ML estimates for known or invented materials

With ML-HSE06, we obtain for Ca8Si2Ag4C4O13 (P-1) a predicted band-gap energy of 1.4 eV.
Calculations on AgBiSbTe3 (Immm) with ML-HSE06 yield a predicted band-gap energy of 0.0 eV.